ML estimates for known or invented materials (not simulated directly):

Formula, Symmetry, Theory, Remark, Highest optical phonon frequency at Γ [cm-1]
MnAl2WSe8, Cmmm, ML-r²SCAN+U, without LO-TO splitting, 355